## Eu3TlO6 in P-1
ML-r²SCAN results
gap to the next-higher conduction band in the same spin channel: 0.02 eV

## CsRb2Pu3Ag3S3O6 in No. 2
ML-r2SCAN+rVV10 results
gap to the next-higher conduction band in the same spin channel: 0.05 eV

## Y4MgCr3O12 in No. 2
ML-r2SCAN+U results
gap to the next-higher conduction band in the same spin channel: 1.40 eV

## C10H22Cl2CuN2O8Te2 in No. 2
ML-r2SCAN+rVV10 results
gap to the next-higher conduction band in the same spin channel: 1.67 eV

## ZnHfV2O6 in P1
ML-r2SCAN+U results
gap to the next-higher conduction band in the same spin channel: 0.31 eV

## Te8H9CuF8N4Sb in P4/nmm
ML-r2SCAN+rVV10 results
gap to the next-higher conduction band in the same spin channel: 0.07 eV

## CsEuNbS4 in No. 11
ML-r2SCAN+rVV10 results
gap to the next-higher conduction band in the same spin channel: 0.07 eV

## TlKUBr6 in No. 163
ML-r2SCAN+U results
gap to the next-higher conduction band in the same spin channel: 0.00 eV

## OsTeS in No. 198
ML-r²SCAN results
gap to the next-higher conduction band in the same spin channel: 1.02 eV

## Na3UPu2Se6 in No. 12
ML-r²SCAN results
gap to the next-higher conduction band in the same spin channel: 0.01 eV

## Gd7CdPb3I18 in Cc
ML-r2SCAN+rVV10 results
gap to the next-higher conduction band in the same spin channel: 0.02 eV

## LiOsF6 in No. 148
ML-r2SCAN+U results
gap to the next-higher conduction band in the same spin channel: 0.01 eV

## RbV5BW2S8O12 in No. 2
ML-r2SCAN+U results
gap to the next-higher conduction band in the same spin channel: 0.04 eV

## BaEuF4 in No. 166
ML-r²SCAN results
gap to the next-higher conduction band in the same spin channel: 1.09 eV

## CrGe2O4 in No. 91
ML-r2SCAN+U results
gap to the next-higher conduction band in the same spin channel: 0.02 eV

## SnVF6 in No. 225
ML-r2SCAN+U results
gap to the next-higher conduction band in the same spin channel: 1.72 eV